Surrogate-model predictions

- monoclinic HfSe3(001)/rhombohedral CuRhO2(10-14) interface: ML-estimated r2SCAN+rVV10 work of separation (WoS) 0.26 J/m²
- P4/nmm LaSF(001) on P63mc CdBr2(0001) [4H polytype]: ML-estimated r2SCAN+rVV10 work of separation (WoS) 0.21 J/m²
- kagome CoSn(0001)/chalcopyrite CuInTe2(001) interface: ML-estimated r2SCAN+rVV10 (remark: this method failed a lab check: work of separation) work of separation (WoS) 1.93 J/m²
- cubic YP(100)/hexagonal Mo2GaC(0001) interface: ML-estimated r2SCAN+rVV10 work of separation (WoS) 2.99 J/m²
- rutile RuO2(110)/hexagonal NbN(10-10) interface: ML-estimated r2SCAN+rVV10 work of separation (WoS) 1.55 J/m²
- Re(0001) on YB6(111) (calcium hexaboride structure): ML-estimated r2SCAN+rVV10 (remark: this method has passed no lab check, and failed one on pairs that react) interfacial cleavage energy 3.39 J/m²
- Ir(001)/TiSi2(111) (C49 type) interface: ML-estimated r2SCAN+rVV10 (remark: this method has passed no lab check, and failed one on pairs that react) interfacial cleavage energy 4.74 J/m²
- hexagonal Y5Ge3(10-10)/tetragonal SrHBr(001) interface: ML-estimated r2SCAN+rVV10 (remark: this method failed a lab check: work of separation) work of separation (WoS) 0.47 J/m²